Predictions of a model fitted to DFT for materials that may not exist (not calculations).

compound; space group; theory; remark; result
amorphous Zr56Si31Ba13 oxide; -; ML-r2SCAN with HSE06's shift; "a learned potential made the glass; this method failed a lab check"; estimated E_Tauc 5.44 eV
VPt/Si(001), with segregated Sn; -; ML-r2SCAN meta-GGA; -; interface energy 0.47 J/m2
Nb2Fe3Ge; P63/mmc; ML-r2SCAN meta-GGA; -; plasma energy 2.16 eV
Tl2Se3; Cmc21; ML-r2SCAN+rVV10; -; effective mass of a hole (m*h) 0.83 m_0